Predictions of a model fitted to DFT for possibly hypothetical materials (not calculations)

Rb9FeCo2S9 (space group No. 4) by ML-r2SCAN+rVV10 -> m_h* 16.2 m0
glassy Fe–Ni–Si–B (44 at.% Fe, 21 at.% Ni, 20 at.% Si and 15 at.% B) by ML-DFT-r2SCAN (remark: a learned potential made the glass) -> E_form -0.12 eV atom⁻¹
Zr3C2Sb2 (space group No. 166) by ML-DFT-r2SCAN -> modulus of rigidity 31.3 GPa
Sr5SnTi4O15 (space group No. 65) by ML-DFT-r2SCAN -> m_e* 0.76 m0